Output of a DFT surrogate (not first-principles results).

film of Fe(110) on HfO2(001) (baddeleyite structure) / ML-r2SCAN+rVV10 with HSE06 band edges / Schottky barrier Φn 1.64 eV
film of Co(0001) on BAs(110) (zinc blende structure) / ML-r2SCAN+rVV10 with HSE06 band edges / Schottky barrier Φn 1.38 eV
film of Ga(010) on Al2O3(01−12) (corundum structure) / ML-r2SCAN+rVV10 with HSE06 band edges / Schottky barrier Φn 3.86 eV
film of Ni(111) on LiCl(110) (rock salt structure) / ML-r2SCAN+rVV10 with HSE06 band edges / Schottky barrier Φn 3.70 eV
film of In(101) on Na2O(110) (antifluorite structure) / ML-r2SCAN+rVV10 with HSE06 band edges / Schottky barrier Φn 0.44 eV
film of Cr(110) on LiTaO3(10−10) (lithium niobate structure) / ML-r2SCAN+rVV10 with HSE06 band edges / Schottky barrier Φn 0.82 eV
film of Ta(110) on LiNbO3(11−20) (lithium niobate structure) / ML-r2SCAN+rVV10 with HSE06 band edges / Schottky barrier Φn 0.77 eV
film of Au(111) on GeO2(101) (rutile structure) / ML-r2SCAN+rVV10 with HSE06 band edges / Schottky barrier Φn 0.58 eV